Task: estimate the ML-DFT (r2SCAN) result for WMgPt3 [C2/c, #15].
Answer: cohesive energy including spin-orbit coupling 5.44 eV per atom

Q: What does ML-DFT (r2SCAN) give for TiNb2ZnN [P4/mmm, #123]?
A: The longitudinal sound velocity vL is 6.41 km/s.

Q: What does ML-DFT (r2SCAN) give for PtCa2Cu4Ga2 [C2/m, #12]?
A: The ρ0 × λ is 15.1 ×10⁻¹⁶ Ω m².

Task: estimate the ML-DFT (r2SCAN) result for Sc2Ga3Cu21Pd14 [R-3m, #166].
Answer: 550 nm reflectance 60.1 %

Q: What does ML-hybrid DFT (HSE06) give for Mg6V2O9 [P-31c, #163]?
A: The FM stabilisation energy against the most favourable competing order is -30 meV per magnetic atom.

Task: estimate the ML-DFT (r2SCAN) result for Y5Pd4Si6 [Immm].
Answer: 450 nm reflectance 45.1 %

Task: estimate the ML-DFT (r2SCAN) result for Co5Al4 [I4/mmm, #139].
Answer: 633 nm reflectance 52.5 %

Q: What does ML-DFT (r2SCAN) give for MgZrAgZn [F-43m, #216]?
A: The position of the lowest plasmon resonance is 12.7 eV.

Q: What does ML-DFT (r2SCAN) give for CrBiSe2 [R-3m, #166]?
A: The 450 nm reflectance is 45.0 %.

Task: estimate the ML-r2SCAN+rVV10 result for I-43d Y2C3(110) on Pm-3m TbZn(110).
Answer: Φ(Y2C3) − Φ(TbZn) -0.78 eV

Q: What does ML-DFT (r2SCAN) give for Mn2CrSe3S [Cm, #8]?
A: The elastic tensor component C11 is 98 GPa.

Q: What does ML-DFT (r2SCAN) give for PdZr2S4 [Cm, #8]?
A: The conduction-band effective mass along c is 0.92 m_e.